About these data: all values are estimated by a machine-learned model of the named method and are neither calculated nor measured. Some random noise has been added.

In the ML-HSE description of a nearest-neighbor B(Ti)–La(Ti) pair in rutile (TiO2), the binding energy (positive if bound) for neutral defects is 0.8 eV.
For a system consisting of a P–H defect pair (P_As–H_i) in cubic GaAs, the ML-HSE Eb (energy cost of separating the pair) for neutral pair from neutral constituents is about 0.4 eV.
For the binding energy of the complex for neutral defects (positive if bound) of the Bi_P–H_i center in ZB InP, ML-HSE yields 0.7 eV.
If you need the binding energy Eb for neutral pair from neutral constituents (isolated defects minus complex) for a zirconium–strontium defect pair (Zr_i–Sr_B) in zinc-blende boron nitride, ML-HSE gives 5.3 eV.
Question: For a Sb-for-Al substitution adjacent to a N interstitial (Sb$_{\mathrm{Al}}$–N$_{\mathrm{i}}$) in AlN (aluminium nitride), what is the binding energy (positive if they attract) (between neutral defects) in ML-HSE? Answer: 4.0 eV.
Note that the ML-HSE binding energy (positive if they attract) (between neutral defects) for the O–N complex (O_N–Nᵢ) in β-silicon nitride (P6₃/m) is about 3.5 eV.
[ML-HSE] The E_bind (positive means attraction) for neutral pair from neutral constituents for the Nb_{i}–Fe_{i} pair in boron nitride (F-43m) is about 2.10 eV.
For the Eb for neutral pair from neutral constituents (positive means attraction) of a gold interstitial adjacent to indium-site strontium in CuAu-type In₀.₅Ga₀.₅As (ordered mixed crystal), ML-HSE yields 1.61 eV.
Within the ML-HSE approximation, the binding energy (positive if they attract) (between neutral defects) for a Va_In-Cl_O pair in cubic In2O3 takes the value 3.3 eV.
The ML-HSE functional places the complex binding energy (> 0 is attractive) for neutral defects for a complex of a C interstitial and a Zn interstitial in calcium fluoride (CaF$_2$) (Fm$\bar{3}$m, No. 225) at 4.30 eV.
Density functional theory with ML-HSE puts the E_bind for neutral pair from neutral constituents (energy cost of separating the pair) for the Agᵢ-Oᵢ associate in ferroelectric orthorhombic hafnia at about 3.3 eV.
